Machine-learning estimates, not calculations

Task: estimate the estimated r²SCAN+rVV10 result for PdTe₂ (0001) on a SrF₂ (110) substrate (remark: this method failed a lab check: work of separation).
Answer: work of separation W_sep 0.25 J m⁻²

Q: What does estimated r²SCAN+rVV10 give for Ti₉Se₂ (100) on an YZn (110) substrate?
A: The work of separation W_sep is 2.76 J m⁻².

Task: estimate the estimated r²SCAN+rVV10 result for La₂Pd₂O₅ (100) on a Ca₂SnO₄ (010) substrate.
Answer: work of separation W_sep 1.84 J m⁻²

Task: estimate the estimated r²SCAN+rVV10 result for Zr₉S₂ (101) on a monoclinic MoO₂ (101̄) substrate.
Answer: work of separation W_sep 3.57 J m⁻²